Estimates, from a fitted model

ML-estimated thermal conductivity k [W/mK]:
Cu3NbS2.38Se1.62: 2.8
EuFe2As1.61P0.39: 2.9
Ti0.92La0.08FeCo0.25Sb: 4.6
CaMgHg3GeO7: 1.6
Tl9AsS6: 0.42
CsTaTeSeO7: 1.2
Cs5SnP3: 0.62
P0.9958Se0.0042: 22